Estimates, from a fitted model

# ML-estimated band gap [eV]; ML-estimated heat of formation [eV atom⁻¹]; ML-estimated Debye temperature [kelvin]; ML-estimated static permittivity
Zn₁.₃₆Cd₁.₆₄P₂ is 0.95 -0.28 258 21
MgPbIn₂Se₅ is 1.73 -0.77 186 23
Cu₆PSe₀.₂₅S₄.₇₅Br is 2.13 -0.36 275 10
V₂Te₃O₈ is 2.13 -1.66 308 14
Na₂Cs₃AsS₅ is 2.69 -1.13 170 7.9
Sb3S3.6Se0.4 is 1.47 -0.29 207 78
Na₀.₂Li₀.₈SbO₂ is 3.17 -1.76 290 11
Cs₂NaCe₀.₆La₀.₄I₆ is 2.75 -1.73 111 6.8